## CsPa2O5F (P4/mmm)
ML-r2SCAN shifted to the HSE06 gap results
Abbe number: 36.3